Estimates from a network trained on simulations (not simulated directly)

We ran ML-DFT-HSE06 on Nb on Cu's site in SrCuSF [P4/nmm] (remark: further charges may be stable) and found that its ε(0/-1) − Ev is 2.3 eV. We ran ML-DFT-HSE06 on a Mg-on-Te substitution in Hf2O3Te [Pca21, #29] (remark: further charges may be stable) and found that its ε(0/-1) − Ev is 1.5 eV.